Machine-learning estimates, not calculations

{"compound": "monoclinic HfO2", "system": "nearest-neighbour pair of an empty Hf lattice site and substitutional Se on the O site", "method": "surrogate HSE06", "binding energy for Se_O(0) + v_Hf(0) → Se_O–v_Hf(0) [eV]": 5.86}
{"compound": "diamond-cubic Ge", "system": "Te substituting for Ge paired with an interstitial H atom at nearest-neighbour distance", "method": "ML-predicted HSE06", "binding energy (positive if they attract) (Fermi level at the valence band's top) [eV]": 0.41}